Rough figures, taken from calculations and perturbed at random

Q: What does approximate HSE give for a Si_Hf-Mg_Hf pair in monoclinic HfO₂ (remark: the host may rearrange around Mg_Hf–Si_Hf(0))?
A: The pair binding energy for (Mg_Hf-Si_Hf)× formed from Mg_Hf× + Si_Hf× (positive if bound) is 1.32 eV.

Q: What does approximate HSE give for a N_O-N_O pair in quartz (SiO₂) (space group P3₂21) (remark: the host may rearrange around N_O–N_O(+2))?
A: The pair binding energy for (N_O-N_O)•• formed from N_O• + N_O• (positive if bound) is 2.09 eV.